ML-r2SCAN+rVV10 predicts that a RbHoO2(0001)/δ-NbN(100) stack (remark: this method failed a lab check) has a work of separation of 0.29 J/m².
ML-r2SCAN+rVV10 predicts that a SrF2(110)/LaSe(100) stack (remark: this method failed a lab check) has a work of separation of 0.79 J/m².